Estimates for ideal, clean interfaces

film of HfTe5 (010) (Cmcm) on CaAgP (10-10) (P-62m)
functional: estimated r2SCAN+rVV10
remark: this method failed a lab check: work of separation
W_sep: 0.8 J m⁻²

film of HfH2 (101) (I4/mmm) on Pd3Te2 (010) (Cmcm)
functional: estimated r2SCAN+rVV10
W_sep: 2 J m⁻²

P63/mmc Tb(10-11) on R-3m RbLuO2(10-14)
functional: estimated r2SCAN+rVV10
remark: this method failed a lab check: work of separation
W_sep: 1 J m⁻²

film of Mg (0001) (P6_3/mmc) on Y3Ge4 (001) (Cmcm)
functional: estimated r2SCAN+rVV10
W_sep: 1.4 J m⁻²

P3121 AlPO4(0001) on R-3m KPrO2(0001)
functional: estimated r2SCAN+rVV10
W_sep: 1.2 J m⁻²

film of Ag2BaSnS4 (100) (I222) on BaMg2Bi2 (0001) (P-3m1)
functional: estimated r2SCAN+rVV10
W_sep: 0.6 J m⁻²

film of CaAg (010) (Cmcm) on AlTi4N3 (0001) (P6_3/mmc)
functional: estimated r2SCAN+rVV10
W_sep: 2.2 J m⁻²

Cmcm YSi(001) on I4/mmm NbPd3(001)
functional: estimated r2SCAN+rVV10
W_sep: 3.2 J m⁻²

film of TaN (100) (Fm-3m) on LiO (10-12) (P6_3/mmc)
functional: estimated r2SCAN+rVV10
remark: this method failed a lab check: work of separation
W_sep: 6.7 J m⁻²

P63/mmc Hf(0001) on Cmcm Pd3Te2(110)
functional: estimated r2SCAN+rVV10
W_sep: 3.8 J m⁻²

film of AgBr (100) (Fm-3m) on Al2O3 (0001) (R-3c)
functional: estimated r2SCAN+rVV10
W_sep: 0.9 J m⁻²

film of YPt2 (110) (Fd-3m) on ZrMo2 (110) (Fd-3m)
functional: estimated r2SCAN+rVV10
W_sep: 4.6 J m⁻²